Estimated by a model fitted to DFT

| Compound | Space group | Case | Functional | Remark | Result |
|---|---|---|---|---|---|
| monoclinic ZrO2 | P21/c | complex of a single Ba atom replacing Zr and P on the Zr sublattice at nearest-neighbour separation | ML-predicted HSE06 | - | binding energy (positive if they attract) (Ba_Zr(-2) + P_Zr(-1) → Ba_Zr–P_Zr(-3)) 0.45 eV |
| α-Al2O3 | - | C at an O site paired with a Cl_i interstitial | surrogate HSE06 | - | binding energy (Fermi level at mid-gap) 2.1 eV |
| 2H-MoS2 | - | 1NN complex of an interstitial Fe atom with Ti occupying one Mo site | ML-estimated HSE06 | shallow levels aren't counted | transition level above valence band (0/-1) 1.12 eV |
| 4H-SiC | - | Fe on C's site next to Ti on C's site | ML-estimated HSE06 | - | binding energy (positive if they attract) (Fe_C(+2) + Ti_C(+1) → Fe_C–Ti_C(+3)) 0.17 eV |
| polar orthorhombic HfO2 | - | nearest-neighbour configuration of interstitial C and a single In atom replacing Hf | surrogate HSE06 | - | binding energy of the pair in charge state +3 1.24 eV |
| zinc-blende BAs | - | Ge_int(+2) | estimated HSE06 | - | rate-limiting migration barrier 1.97 eV |
| β-Ga2O3 | - | P_Ga-S_O pair | surrogate HSE06 | shallow levels aren't counted | transition level above valence band (+4/+2) 1.03 eV |
| α-quartz SiO2 | - | C_O substitutional defect in the first coordination shell of substitutional Na on the Si site | ML-HSE06 | shallow levels aren't counted | -2/-3 thermodynamic level (from VBM) 6.13 eV |